# Approximate values from a learned model (not simulated directly)

With ML-HSE06, we obtain for the (11-20) surface plane of SrMg2Pb2F10 (strontium magnesium lead fluoride) [R3m] (from the bulk band edges) an E_vac − E_VBM of 8.28 eV.

With ML-r2SCAN, we obtain for Gd2HfO5 (gadolinium hafnium oxide) [C2/c] an enthalpy of formation of -3.74 eV/atom.

With ML-r2SCAN, we obtain for crystalline Hf3ScN4 in contact with amorphous ZrO2 (remark: a learned potential made the glass) an ideal work of separation with unrelaxed surfaces of 2.92 J/m².

With ML-r²SCAN+rVV10, we obtain for Pm-3m LaPb3(100) on P63mc AlN(10-10) (remark: this method failed a lab check) an interfacial work of separation of 1.59 J/m².

With ML-r²SCAN+rVV10, we obtain for melt-quenched amorphous GeHfInOx (Ge:Hf:In = 46:33:21) (remark: a learned potential made the glass) a formation energy per atom of -2.39 eV/atom.

With ML-r²SCAN+rVV10, we obtain for the (1 -1 0) InMnSr2Cs2As9 surface [P-1] an E_vac − E_VBM of 3.31 eV.

Calculations on Re on GaN(0001) with ML-r²SCAN with HSE06 band edges (remark: this method failed a lab check) yield an electron barrier height of 1.27 eV.

Calculations on Sn on Zr's site in Ba2Zr7O16 [R-3] with ML-r²SCAN with HSE06 band edges (remark: further charges may be stable) yield an ε(1+/0) − Ev of 0.72 eV.

Calculations on the (1 0 0) TaTi3Hf3CoO16 surface [P1] with ML-r²SCAN+rVV10 yield an E_vac − E_VBM of 7.12 eV.

With ML-r2SCAN, we obtain for melt-quenched amorphous TiHfNbOx (Ti:Hf:Nb = 56:34:10) (remark: a learned potential made the glass) a static dielectric constant ε0 of 25.1.

With ML-r²SCAN+rVV10 with HSE06 band edges, we obtain for monolayer TiS3 in contact with Pt(100) (remark: this method failed a lab check) an electron barrier height of 0.18 eV.

With ML-r²SCAN+U, we obtain for AlCa2PO5 [Cm] a mh* of 1.72 mₑ.